Estimates, from a fitted model

Each compound, then its ML-estimated modulus of rigidity [GPa]
Nb3SiNi (P213, cubic) = 101
Bi3CuSnSe7 = 17.5
NbP0.8075B0.1425 = 118
Ca2MoO5 = 33.7
NdCo4Al8 (I4/mmm, tetragonal) = 83
Al0.8Li1.264Co5.056W0.88 = 77
HfBr4 = 6.7
GdGa2Rh2 = 37.3